Approximate values from a learned model.

crystal; theory; density [g/cm³]
non-crystalline Se-Ge-Sb (29 at.% Ge and 17 at.% Sb, balance Se); an ML model of a learned potential; 4.80